{"formula": "oxygen monofluoride (OF)", "sg": "C2/c", "case": "(10-1) facet", "xc": "ML-r2SCAN+rVV10", "IP [eV]": 9.3}
{"formula": "CaCdTe2", "sg": "Pnma", "case": "(100) surface", "xc": "ML-r2SCAN+rVV10", "IP [eV]": 5.6}
{"formula": "arsenic monoselenide (AsSe)", "sg": "Pnnm", "case": "(101) facet", "xc": "ML-r2SCAN+rVV10", "IP [eV]": 5.2}
{"formula": "Te2MoRu3O12", "sg": "P21", "case": "(012) facet", "xc": "ML-r2SCAN", "IP [eV]": 5.4}
{"formula": "PbGe3O8", "sg": "P2/m", "case": "(100) facet", "xc": "ML-r2SCAN+rVV10", "IP [eV]": 8.1}
{"formula": "Mg2GaSbSi4", "sg": "Pc", "case": "(010) surface", "xc": "ML-r2SCAN+rVV10", "IP [eV]": 4.7}
{"formula": "InAlF4", "sg": "Pnma", "case": "(010) surface", "xc": "ML-r2SCAN", "IP [eV]": 5.4}
{"formula": "W7Se10S12", "sg": "P1", "case": "(-412) facet", "xc": "ML-r2SCAN+rVV10", "IP [eV]": 5.3}
{"formula": "In3SbS6", "sg": "P-1", "case": "(001) facet", "xc": "ML-r2SCAN+rVV10", "IP [eV]": 6.1}
{"formula": "RbNaS2", "sg": "Cmcm", "case": "(201) surface", "xc": "ML-r2SCAN", "IP [eV]": 3.5}
{"formula": "GaScN2", "sg": "R3m", "case": "(11-20) facet", "xc": "ML-r2SCAN", "IP [eV]": 4.5}
{"formula": "Na4TaPa3O8F8", "sg": "P2/c", "case": "(001) facet", "xc": "ML-r2SCAN", "IP [eV]": 6.2}
{"formula": "Pb2In3Cl7", "sg": "Cmc21", "case": "(100) surface", "xc": "ML-r2SCAN", "IP [eV]": 6.0}
{"formula": "X1-erbium oxyorthosilicate", "case": "(110) facet", "xc": "ML-r2SCAN", "remark": "4f levels left out", "IP [eV]": 6.7}
{"formula": "CdSnAsP", "sg": "I212121", "case": "(010) facet", "xc": "ML-r2SCAN+rVV10", "IP [eV]": 5.3}
{"formula": "Ni4Y3Cr2V3O16", "sg": "P2", "case": "(001) surface", "xc": "ML-r2SCAN", "IP [eV]": 3.8}
{"formula": "MgCdPtO4", "sg": "P4122", "case": "(210) facet", "xc": "ML-r2SCAN", "IP [eV]": 5.2}
{"formula": "Ba4TiW2O12", "sg": "R-3m", "case": "(0001) facet", "xc": "ML-r2SCAN", "IP [eV]": 5.0}
{"formula": "Mg2Cd2S3Se", "sg": "C2", "case": "(10-1) facet", "xc": "ML-r2SCAN+rVV10", "IP [eV]": 6.5}
{"formula": "NdAgBr4", "sg": "P4/nbm", "case": "(111) facet", "xc": "ML-r2SCAN+rVV10", "remark": "4f levels left out", "IP [eV]": 6.6}
{"formula": "In10Cu7O22", "sg": "Cmmm", "case": "(010) facet", "xc": "ML-r2SCAN+U+rVV10", "IP [eV]": 6.3}
{"formula": "Sc7WN9", "sg": "P312", "case": "(2-1-12) facet", "xc": "ML-r2SCAN", "IP [eV]": 4.0}
{"formula": "RbSbO2", "sg": "R-3m", "case": "(10-14) surface", "xc": "ML-r2SCAN+rVV10", "IP [eV]": 4.0}
{"formula": "BaLu2Se4", "sg": "Pnma", "case": "(001) surface", "xc": "ML-r2SCAN", "IP [eV]": 5.6}